Machine-learning estimates, not calculations

At the ML-predicted r2SCAN+rVV10 level, a film of Rb₂PtCl₆(110) on Si(110) shows a work of interfacial separation of 0.76 J/m2.